Estimated by a model fitted to DFT

Crystal & Theory & Remark & Interfacial work of separation [J m-2] \\
\hline
Td-TaIrTe$_4$(001) on trigonal Sb$_2$Te(0001) & estimated r2SCAN+rVV10 & - & 0.31 \\
4H-CdBr$_2$(0001) [4H polytype] on chalcopyrite MgGeAs$_2$(110) & estimated r2SCAN+rVV10 & - & 0.15 \\
Pnma Cr3C2(001) on R-3m LiCoO2(10-14) & estimated r2SCAN+rVV10 & this method failed a lab check: work of separation & 3.51 \\
I4/mcm Zr2Si(001) on P6222 NbSi2(10-10) & estimated r2SCAN+rVV10 & - & 3.91 \\